A fitted model's guesses for real and hypothetical materials

Formula, Symmetry, Method, Remark, Highest zone-center phonon [cm⁻¹]
KRbIr2O8, P21/m, ML-r2SCAN, without LO-TO splitting, 871
Tl₂Fe₂O₇, Fd3̄m, ML-r2SCAN, without LO-TO splitting, 592
ZnVSi₂O₆, C2/c, ML-r2SCAN+U, without LO-TO splitting, 1071
Bi2O2(SO4), Pnma, ML-r2SCAN+rVV10, without LO-TO splitting, 1155
NaLa₂GaS₅, Cmc2₁, ML-r2SCAN, without LO-TO splitting, 380
BaCaB₂O₅, P2₁/c, ML-r2SCAN, without LO-TO splitting, 1432
MgCr2O4, Fd-3m, ML-r2SCAN+U, without LO-TO splitting, 675
Cs10Ta4In2Hg3F38, P21/m, ML-r2SCAN, without LO-TO splitting, 661
Sr₂Al₂O₅, R3̄m, ML-r2SCAN, without LO-TO splitting, 920
PbGdCuSe₃, Cmcm, ML-r2SCAN+rVV10, without LO-TO splitting, 188
Zn₃CrO₆, P4̄2₁m, ML-PBE0, without LO-TO splitting, 941
C₁₇H₁₆N₂O, P1, ML-r2SCAN, without LO-TO splitting, 3208
Na₅Se₂I, I4/mcm, ML-r2SCAN+rVV10, without LO-TO splitting, 218
YPt5Fe2, I4/mmm, ML-r2SCAN, without LO-TO splitting, 235
SrAg₂SiS₄, I222, ML-r2SCAN, without LO-TO splitting, 511
ScAgIn, P6₃/mmc, ML-r2SCAN, without LO-TO splitting, 208